Surrogate-model predictions (not calculations):

When Hf4AlC2O (space group P-6m2) is calculated with ML-r²SCAN, the formation energy from the elements is -1.4 eV/atom.
We ran ML-r2SCAN with HSE06 band edges on germanium replacing aluminum in GaAl3O6 (space group P-1) (in the growth regime where the defect forms most readily) (remark: further charges may be stable) and found that its formation energy with the Fermi level at midgap is 0.0 eV.
When a (201)-oriented AgMn4ZnO8 surface (space group Cm) is calculated with ML-r²SCAN, the surface energy σ is 1.0 J m-2.
We ran ML-r²SCAN on Ba3LaRhO6 (space group R-3c) and found that its G-modulus is 48 GPa.
When the neutral zirconium vacancy in MnZrNbO6 (space group P42nm) (at the Zr-rich extreme) is calculated with ML-r²SCAN, the ΔEf is 11.5 eV.
We ran an ML model of a dielectric-dependent hybrid with spin–orbit coupling on the K0.5Ag0.5NbO3/Sr0.5Pb0.5Hf0.75Sn0.25O3 interface, coherently strained to (001)-oriented YInO3 (remark: this method failed a lab check) and found that its conduction-band offset (Sr0.5Pb0.5Hf0.75Sn0.25O3 minus K0.5Ag0.5NbO3) is 1.9 eV.
When amorphous niobium hafnium oxide (Hf/(Nb+Hf) = 0.15) is calculated with ML-r2SCAN+rVV10 (remark: a learned potential made the glass), the Young's modulus E is 73 GPa.
When Na4PbMo4O16 (space group I41/a) is calculated with ML-r²SCAN, the formation energy from the elements is -2.0 eV/atom.
When LaTi4S8 (space group R-3m) is calculated with ML-r2SCAN, quasi-harmonic to first order, the mean linear thermal expansion coefficient at 300 K from r2SCAN is 12 10⁻⁶/K.
We ran ML-r2SCAN+rVV10 with HSE06 band edges on Fm-3m Li2Te(110) on P-4m2 AlInP2(112) [zincblende (110)] and found that its valence-band offset (Li2Te minus AlInP2) is -0.2 eV.
We ran ML-r2SCAN+rVV10 and HSE06 on LiN4H8Cl2 (space group C2/m) and found that its static dielectric constant is 5.3.
When the Cs2Se3 (010)/CuInS2 (110) heterojunction is calculated with ML-r2SCAN+rVV10 with HSE06 band edges, the valence-band offset (Cs2Se3 minus CuInS2) is -0.1 eV.
We ran ML-r2SCAN+rVV10 on YBeCl5 (space group Pc) and found that its formation energy from the elements is -2.2 eV/atom.
When indium replacing silicon in Cu2CdSiTe2Se2 (space group Fmm2) is calculated with ML-HSE (remark: further charges may be stable), the (−/0) defect level above the top of the valence band is 0.0 eV.
We ran ML-r²SCAN on a (001)-oriented Ca7Mg16GeSb16 surface (space group C2/m) and found that its E_vac − E_VBM is 4.1 eV.
When MgN (space group I41md) is calculated with ML-r²SCAN, the effective mass of electrons is 0.6 m₀.